Predictions of a model fitted to DFT for possibly hypothetical materials.

At the ML-r2SCAN+rVV10 level, KPt2In2 in I4/mmm shows a bulk modulus of 75 GPa.
According to ML-r2SCAN+rVV10, LiGeBiSbO₈ in Cc has a bulk modulus of 130 GPa.
At the ML-r²SCAN level, Ca₅Ir₂ICl in Aea2 shows a bulk modulus of 34 GPa.
At the ML-r²SCAN level, Ba₄YZn₁₄CoSn₆ in C2/m shows a bulk modulus of 53 GPa.
At the ML-r2SCAN+rVV10 level, BeCdO₂ in R3m shows a bulk modulus of 152 GPa.
According to ML-r2SCAN+U, SrGdMnGeO₆ in I-4 has a bulk modulus of 163 GPa.
At the ML-r²SCAN level, Sr₂Ca₄Bi₂MgSiO₆ in Cmcm shows a bulk modulus of 61 GPa.
At the ML-r²SCAN level, Ba3LaZn10Pt8 in Fmmm shows a bulk modulus of 90 GPa.